These notes report only estimates from a machine-learned model of what the named methods would give, not calculations or measurements. Some random noise has been added.

Our ML-r2SCAN+rVV10 estimate of the work of separation after relaxation for Cu(111) deposited over Zr at a dose of 1.0e15 cm^-2 on TiSi-ended Ti5Si3(0001) (Mn5Si3 structure) (remark: this method has passed no lab check, and failed one on pairs that react) is about 3.2 J/m2.
The ML-r2SCAN prediction for the segregation energy of a substitutional Sb atom at the junction of HfOs (relaxed from COD 1523505) and Si(110) (remark: an idealized interface) is about -0.26 eV.
The total binding energy (neutral cluster relative to all its separate neutral parts, positive if bound) that ML-HSE06 assigns to a vacancy whose nearest neighbours include one Al and two C in silicon is 2.3 eV.
Going by ML-HSE06, the binding energy (neutral pair relative to its separate neutral parts, positive if bound) for an extra Fe atom between lattice sites and Co at an interstitial site side by side in SiC (P63mc) should be about 2.1 eV.
